These calculated values have been blurred a little, so none is exact

- HfZrO4 (Pc), Hf vacancy, an ordered alloy: approximate HSE06 (remark: the host may rearrange around v_Hf(-1); v_Hf can rearrange into a lower defect) (-1/-2) level's depth below the conduction band minimum 3.58 eV
- monoclinic HfO2 (P21/c), Ca on Hf's site next to Sr on Hf's site: approximate HSE06 (remark: the host may rearrange around Ca_Hf–Sr_Hf(0); the host may rearrange around Ca_Hf–Sr_Hf(-1)) (0/-1) level's depth below the conduction band minimum 4.79 eV
- silicon, Pt$_\text{Si}$-Zn$_\text{Si}$ complex: approximate HSE06 (remark: at or just beyond a band edge in HSE06) (-1/-2) level's depth below the conduction band minimum 0.26 eV
- beta-silicon nitride (P6$_{3}$/m, #176), C$_\text{Si}$ defect: approximate HSE06 (0/-2) level's depth below the conduction band minimum 1.67 eV
- wurtzite AlN (P63mc), Ca on Al's site next to Ge on Al's site: approximate HSE06 (+2/+1) level's depth below the conduction band minimum 5.32 eV
- α-aluminium oxide (R$\bar{3}$c, #167), Si$_\text{Al}$-Zr$_\text{Al}$ complex: approximate HSE06 (remark: some electrons of Si_Al–Zr_Al(-3) may be the host's own; some electrons of Si_Al–Zr_Al(-4) may be the host's own) (-3/-4) level's depth below the conduction band minimum 0.17 eV
- beta-gallia (C2/m, #12), Zn$_\text{Ga}$-Zr$_\text{Ga}$ complex: approximate HSE06 donor ionization energy (+1/0) 4.09 eV